According to an ML model of a learned potential, Si₀.₄₈Al₀.₃₆La₀.₁₆O₁.₄₉N₀.₁₇ glass has a density ρ of 3.30 g/cm³.
At the ML-r²SCANh level, InTaO3 (space group R3m) shows an electronic part of the relative permittivity (εel) of 6.67.